# Neural-network predictions for known or invented materials (not first-principles results)

Compound  Space group  System  Functional  Result
Mg₈Rh₂Pd  C2/m  (131)-oriented surface  ML-RPBE  RPBE-calculated hydrogen adsorption energy ΔE_H* -0.38 eV
Nd₂B₅  C2/c  (112)-oriented surface  ML-DFT-r2SCAN  r²SCAN ΔE_ads(S) -3.00 eV
LiSn₂GeC₆  Imm2  (011)-oriented surface  an ML model of the study of adsorption in HSE06+D4 (starting from r2SCAN's structures)  H adsorption energy (HSE06+D4) -0.71 eV
Mg₅Zn₂Al  I4₁/amd  (110)-oriented surface  ML-DFT-r2SCAN  r²SCAN ΔE_ads(Cl) -2.05 eV
CaIr₂B₂  Fddd  (001)-oriented surface  ML-RPBE  CO adsorption energy (RPBE) -1.97 eV
Ca₂Pt₃AgGe₄  P4̄m2  (114)-oriented surface  ML-RPBE  CO adsorption energy (RPBE) -0.77 eV
Ti₂AuO  P6₃/mmc  (101̄3)-oriented surface  ML-RPBE  CO adsorption energy (RPBE) -1.71 eV
Ca₂Pd₄Cu₃  C2/m  (001)-oriented surface  ML-RPBE  OOH adsorption energy (RPBE) 2.39 eV
Sc₅Si₂GeN  P6₃/mcm  (112̄0)-oriented surface  an ML model of the study of adsorption in HSE06+D4 (starting from r2SCAN's structures)  NH₃ adsorption energy (HSE06+D4) -1.33 eV
ZnSc4VC4N2  P-3m1  (0001) surface  ML-RPBE  RPBE-calculated nitrogen adsorption energy ΔE_N* 0.68 eV
MgAl2Sn2  P-3m1  (0001) surface  an ML model of the study of adsorption in HSE06 (starting from r2SCAN's structures)  Ead of H using HSE06 0.17 eV
CeNi₂Si₂  I4/mmm  (103)-oriented surface  an ML model of the study of adsorption in HSE06 (starting from r2SCAN+rVV10's structures)  Ead of S using HSE06 -2.29 eV
KFeAs₂O₇  P2₁/c  (100)-oriented surface  ML-DFT-r2SCAN  r²SCAN ΔE_ads(S) 1.00 eV
Zr2YTe4  I-42d  (112) surface  an ML model of the study of adsorption in HSE06 (starting from r2SCAN's structures)  adsorption energy E_ads of CO calculated with the HSE06 hybrid functional -2.04 eV
Ba₃SrBiO₆  R3̄  (0001)-oriented surface  an ML model of the study of adsorption in HSE06+D4 (starting from r2SCAN's structures)  OH adsorption energy (HSE06+D4) -0.39 eV
La2Rh2Zn  P4/mbm  (201) surface  ML-RPBE  OH adsorption energy (RPBE) -1.34 eV
Hf2MoV  P4/mmm  (001) surface  ML-BEEF-vdW, on RPBE's structures  BEEF-vdW-computed energy of adsorption for CO -3.17 eV
AgGa₆Al  P1̄  (112)-oriented surface  ML-RPBE  RPBE-calculated oxygen adsorption energy ΔE_O* -0.53 eV
V₇Se₈  P1  (010)-oriented surface  ML-RPBE  RPBE-calculated nitrogen adsorption energy ΔE_N* 0.17 eV
Ta2NiSn2  I41/amd  (100) surface  ML-RPBE  CO adsorption energy (RPBE) -1.70 eV
MgZnGa₁₄  Cmmm  (010)-oriented surface  ML-DFT-r2SCAN  r²SCAN ΔE_ads(H) 0.32 eV
Ge3Te  Pm-3n  (110) surface  ML-RPBE  COOH adsorption energy (RPBE) -0.15 eV
Ho₅Sc₅Bi₄Sb₄S₂  I4/mmm  (001)-oriented surface  an ML model of the study of adsorption in HSE06+D4 (starting from r2SCAN's structures)  OH adsorption energy (HSE06+D4) -0.80 eV
RhPd₂Au₂  P4/nmm  (001)-oriented surface  ML-BEEF-vdW, on RPBE's structures  BEEF-vdW-computed energy of adsorption for OOH 4.48 eV
Sc₂NiP  P2₁/m  (012)-oriented surface  an ML model of the study of adsorption in HSE06 (starting from r2SCAN's structures)  Ead of O using HSE06 -2.28 eV
V6Au13F  C2221  (010) surface  an ML model of the study of adsorption in HSE06+D4 (starting from r2SCAN+rVV10's structures)  CO adsorption energy (HSE06+D4) -0.82 eV
Ca₃La₈Hg  R3m  (101̄1)-oriented surface  ML-RPBE  COOH adsorption energy (RPBE) -2.37 eV
Nb₄Ni₅Rh  C2/m  (510)-oriented surface  an ML model of the study of adsorption in HSE06 (starting from r2SCAN's structures)  adsorption energy E_ads of OH calculated with the HSE06 hybrid functional -1.67 eV
MoC2  P63/mmc  (10-12) surface  ML-RPBE  RPBE-calculated carbon adsorption energy ΔE_C* 1.65 eV
Co₁₂Fe₁₇  I4̄3m  (100)-oriented surface  ML-DFT-r2SCAN  r²SCAN ΔE_ads(O) -1.03 eV
LaRhSn  P6̄2m  (112̄1)-oriented surface  ML-RPBE  RPBE-calculated hydrogen adsorption energy ΔE_H* -0.39 eV
YScSe₂  P4₂/nnm  (100)-oriented surface  ML-RPBE  RPBE-calculated nitrogen adsorption energy ΔE_N* -0.09 eV